{"compound": "amorphous Hf49Nb44Y7 oxide", "method": "ML-r2SCAN with HSE06's shift", "remark": "a learned potential made the glass; this method failed a lab check", "estimated optical band gap (Tauc) [eV]": 4.3}
{"compound": "Al4Cd7Ag4HgS16", "space_group": "P21/m", "system": "neutral S vacancy, S-rich", "method": "ML-DFT-r2SCAN", "ΔEf [eV]": 1.8}
{"compound": "Ga8As7N", "space_group": "F-43m, No. 216", "method": "ML-r2SCAN+rVV10", "estimated band gap [eV]": 0.0}
{"compound": "Al2Si4TePd24Se2", "space_group": "C2/m", "method": "ML-r2SCAN+rVV10", "shear modulus of elasticity [GPa]": 41}
{"compound": "magnesium palladium phosphide (MgPd3P2)", "space_group": "C2/m, No. 12", "method": "ML-DFT-r2SCAN", "shear modulus of elasticity [GPa]": 33}
{"compound": "Ba2Sm2GeO7", "space_group": "Amm2", "method": "ML-DD-RSH-CAM", "remark": "4f levels left out", "estimated band gap [eV]": 6.6}
{"compound": "Nd4SiS3", "space_group": "I4/mmm, No. 139", "system": "neutral Nd vacancy defect (VNd), Nd-rich conditions", "method": "ML-DFT-r2SCAN", "ΔEf [eV]": 3.1}
{"compound": "Fdd2 Y3Ge5(011) on P42/mmc PtS(101)", "method": "ML-r2SCAN+rVV10 with HSE06 band edges", "remark": "this method failed a lab check", "n-type SBH [eV]": 0.7}
{"compound": "glassy (Al2O3)0.485(SiO2)0.462(Sc2O3)0.054", "method": "an ML model of a learned potential", "mass density (ρ) [g/cm³]": 2.7}
{"compound": "cubic KCl(100)/cubic MnO(100) junction", "method": "ML-r2SCAN+rVV10 with HSE06 band edges", "valence band discontinuity ΔEv (positive if higher in KCl) [eV]": -3.0}
{"compound": "amorphous La92Zn8 oxide", "method": "ML-r2SCAN with HSE06's shift", "remark": "a learned potential made the glass; this method failed a lab check", "estimated optical band gap (Tauc) [eV]": 4.7}
{"compound": "glassy (TeO2)0.532(TiO2)0.312(Ta2O5)0.156", "method": "ML-r2SCAN+rVV10", "remark": "a learned potential made the glass", "mass density (ρ) [g/cm³]": 5.8}
{"compound": "Sr6ZrO8", "space_group": "Fm-3m", "system": "V on Zr's site", "method": "ML-r2SCAN with HSE06 band edges", "remark": "further charges may be stable", "charge-state transition level (-1/0) referenced to the VBM [eV]": 3.8}
{"compound": "glassy Si17As5Te78", "method": "an ML model of a learned potential", "mass density (ρ) [g/cm³]": 5.0}
{"compound": "Be2CdZn2Te5", "space_group": "I-4m2", "system": "Mg on Be's site", "method": "ML-DFT-HSE06", "remark": "further charges may be stable", "charge-state transition level (-1/0) referenced to the VBM [eV]": 2.5}
{"compound": "amorphous SiO2/HfO2 with an oxide layer of 75% Yb and 25% Zr", "method": "ML-DFT-r2SCAN", "remark": "a learned potential made the glass; this method failed a lab check; the HfO2 is largely crystalline", "threshold voltage shift [V]": -0.20}
{"compound": "β-Al1.5In0.25Ga0.25O3/β-Al0.75Ga1.25O3 interface on a (−201) β-Al0.5Ga1.5O3 substrate", "method": "an ML model of a dielectric-dependent hybrid + spin-orbit coupling", "remark": "this method failed a lab check", "conduction band discontinuity ΔEc (positive if higher in β-Al0.75Ga1.25O3) [eV]": -0.4}
{"compound": "fcc Cu(110)/rock-salt CdO(100) interface", "method": "ML-r2SCAN+rVV10 with HSE06 band edges", "remark": "this method failed a lab check", "n-type SBH [eV]": -0.9}
{"compound": "ZnZr", "space_group": "Pm-3m", "system": "(110) surface", "method": "ML-DFT-r2SCAN", "work function φ [eV]": 4.1}
{"compound": "AlSi2O5F", "space_group": "P-1, No. 2", "method": "ML-DFT-r2SCAN", "isotopically pure average lattice thermal conductivity at 300 K (r2SCAN, BTE) [W/(m·K)]": 12}
{"compound": "cobalt nickel boride (CoNi7B8)", "space_group": "Cmm2, No. 35", "system": "B–Co antisite pair, charge: 0", "method": "ML-DFT-r2SCAN", "formation energy of a pair of neighbouring anti-site defects [eV]": 2.4}
{"compound": "barium cadmium oxide (Ba4CdO5)", "space_group": "R-3m, No. 166", "method": "ML-r2SCAN+rVV10", "estimated band gap [eV]": 2.4}
{"compound": "rubidium erbium telluride (RbErTe2)", "space_group": "P6_3/mmc, No. 194", "system": "vacancy-mediated Rb self-diffusion, ion charge: 1, path: the easiest", "method": "ML-r2SCAN+rVV10 on a learned potential's paths", "diffusion barrier [eV]": 0.7}
{"compound": "Si/Si0.40625Ge0.59375 interface on a (001) Si0.5Ge0.5 substrate", "method": "ML-HSE06 + spin-orbit coupling", "remark": "this method failed a lab check", "valence band discontinuity ΔEv (positive if higher in Si) [eV]": -0.4}
{"compound": "ML WSe2 contacted by Y(0001)", "method": "ML-r2SCAN+rVV10 with HSE06 band edges", "remark": "this method failed a lab check", "n-type SBH [eV]": 0.7}
{"compound": "CoNiBSbF10", "space_group": "Pmn21", "method": "ML-r2SCAN+U and HSE06", "static dielectric constant κ": 7}
{"compound": "silver zinc indium selenide (AgZn2InSe4)", "space_group": "I-42m, No. 121", "system": "F substitutional on Se (FSe)", "method": "ML-DD-RSH-CAM", "remark": "further charges may be stable", "charge-state transition level (-1/0) referenced to the VBM [eV]": 1.8}
{"compound": "RbNaZn2P2", "space_group": "P-3m1", "method": "ML-DFT-r2SCAN", "shear modulus of elasticity [GPa]": 31}
{"compound": "Ni-Be-Zn compound Ni6Be4Zn3", "space_group": "I4mm, No. 107", "method": "ML-DFT-r2SCAN", "shear modulus of elasticity [GPa]": 87}
{"compound": "Fe3Ni/amorphous SiO2", "method": "ML-DFT-r2SCAN", "remark": "a learned potential made the glass; this method failed a lab check", "eWF [eV]": 4.2}
{"compound": "amorphous Zn59Bi23Nb18 oxide", "method": "ML-r2SCAN+rVV10", "remark": "a learned potential made the glass", "per-atom formation energy [eV per atom]": -1.8}
{"compound": "Mg3MoN4", "space_group": "Pmn21", "system": "Ni on Mg's site", "method": "ML-DFT-HSE06", "remark": "further charges may be stable", "charge-state transition level (0/+1) referenced to the VBM [eV]": 1.0}